Approximate values from a learned model for real and hypothetical materials (not simulated directly)

CoHf2P (space group P21/m) was studied in ML-r²SCAN, where its modulus of rigidity equals 100 GPa.
Within ML-r²SCAN, La8CoRh3 (space group R-3m) is found to have a plasma frequency of 2.92 eV.
Within ML-r²SCAN+U+rVV10, VIn2Br6 (space group R3) is found to have a formation enthalpy of -0.96 eV per atom.
Cs2KTlO3 (space group Cc) was studied in ML-r²SCAN+rVV10, where its electron band mass equals 0.54 m₀.